Estimated by a model fitted to DFT

crystal, symmetry, case, method, remark, result
α-Al2O3, -, Fe on Al's site next to interstitial K, ML-predicted HSE06, -, fixed-charge binding energy (q = -1) 1.59 eV
polar orthorhombic HfO2, -, first-neighbour pair formed by one La atom in place of a host Hf atom and the F_O substitutional defect, ML-predicted HSE06, shallow levels aren't counted, ε(+1/0) referenced to the valence band edge 0.56 eV
SiC, -, "vacancy-assisted O on Si sites (with V_Si) in the +2 charge state, 3C", ML-estimated HSE06, -, rate-limiting migration barrier 6.24 eV
alpha-quartz SiO2, P3221, nearest-neighbour configuration of a single Cu interstitial and Na at an interstitial site, estimated HSE06, -, equilibrium binding energy at the conduction band's bottom -0.01 eV